At the ML-r2SCAN level, CuCa2O6 (P42/mnm) shows a vibrational energy at 0 K of 64 meV atom⁻¹. According to ML-r2SCAN+rVV10, K$_3$Al$_2$BiAs$_2$ (P1) has a vibrational energy at 0 K of 28 meV atom⁻¹. According to ML-r2SCAN, SrYAgSe$_2$S (Cmcm) has a vibrational energy at 0 K of 25 meV atom⁻¹. According to ML-r2SCAN, BaCu$_3$Ga$_2$V$_2$O$_{12}$ (Cc) has a vibrational energy at 0 K of 68 meV atom⁻¹. At the ML-r2SCAN+rVV10 level, HfSe$_3$ (P2$_1$/m) shows a vibrational energy at 0 K of 27 meV atom⁻¹. At the ML-r2SCAN level, Y$_2$BiCoO$_8$ (Cmmm) shows a vibrational energy at 0 K of 63 meV atom⁻¹. At the ML-r2SCAN level, NaNH2 (I-4) shows a vibrational energy at 0 K of 170 meV atom⁻¹. According to ML-r2SCAN+rVV10, Ba$_3$P$_4$ (Fdd2) has a vibrational energy at 0 K of 31 meV atom⁻¹. At the ML-r2SCAN+rVV10 level, Sr$_{14}$Y$_2$Cu$_7$Pd (Pmn2$_1$) shows a vibrational energy at 0 K of 17 meV atom⁻¹. According to ML-r2SCAN, AgInSeS (Cc) has a vibrational energy at 0 K of 27 meV atom⁻¹. According to ML-r2SCAN, AlW (Fd-3m) has a vibrational energy at 0 K of 41 meV atom⁻¹. At the ML-r2SCAN level, CdCo$_2$O$_3$ (Cc) shows a vibrational energy at 0 K of 55 meV atom⁻¹. At the ML-r2SCAN level, DyMn2 (Fd-3m) shows a vibrational energy at 0 K of 25 meV atom⁻¹. At the ML-r2SCAN level, Ba$_3$PbBiO$_6$ (R-3) shows a vibrational energy at 0 K of 38 meV atom⁻¹. According to ML-r2SCAN+U, La$_2$CuRuO$_6$ (R-3m) has a vibrational energy at 0 K of 54 meV atom⁻¹. At the ML-r2SCAN level, Mg$_2$ZnS$_3$ (Fdd2) shows a vibrational energy at 0 K of 44 meV atom⁻¹. According to ML-r2SCAN, La$_2$CdPbO$_6$ (P2$_1$/c) has a vibrational energy at 0 K of 48 meV atom⁻¹. According to ML-r2SCAN, PdIrGe (P213) has a vibrational energy at 0 K of 28 meV atom⁻¹. According to ML-r2SCAN+U, Cs$_2$RbMn$_3$Ag$_3$O$_6$ (Cm) has a vibrational energy at 0 K of 41 meV atom⁻¹. According to ML-r2SCAN, Cs$_3$RbCa$_2$V$_8$O$_{24}$ (C2/c) has a vibrational energy at 0 K of 69 meV atom⁻¹. At the ML-r2SCAN level, NaBaPdH$_3$ (P6$_3$/mmc) shows a vibrational energy at 0 K of 84 meV atom⁻¹. According to ML-r2SCAN, Y3AlC (Pm-3m) has a vibrational energy at 0 K of 38 meV atom⁻¹. According to ML-r2SCAN+rVV10, Cd$_2$TeO (P-4m2) has a vibrational energy at 0 K of 31 meV atom⁻¹. At the ML-r2SCAN+rVV10 level, MgAlSbSe (R3m) shows a vibrational energy at 0 K of 36 meV atom⁻¹. At the ML-r2SCAN level, DyCuOSe (P4/nmm) shows a vibrational energy at 0 K of 37 meV atom⁻¹. According to ML-r2SCAN, NaScInF7 (P63/m) has a vibrational energy at 0 K of 49 meV atom⁻¹. At the ML-r2SCAN level, Ba$_2$CuBiO$_6$ (I4/mmm) shows a vibrational energy at 0 K of 49 meV atom⁻¹. At the ML-r2SCAN+rVV10 level, Ba$_3$Ga$_2$Te$_6$ (C2/c) shows a vibrational energy at 0 K of 18 meV atom⁻¹. At the ML-r2SCAN level, SrCaAgBiF$_8$ (P-1) shows a vibrational energy at 0 K of 38 meV atom⁻¹. At the ML-r2SCAN level, BaSiTeO$_6$ (P312) shows a vibrational energy at 0 K of 79 meV atom⁻¹. At the ML-r2SCAN+rVV10 level, MgCd4Se5 (R3m) shows a vibrational energy at 0 K of 26 meV atom⁻¹. According to ML-r2SCAN, Ca$_3$La$_2$Cu$_5$Ag$_{10}$ (Cmcm) has a vibrational energy at 0 K of 21 meV atom⁻¹.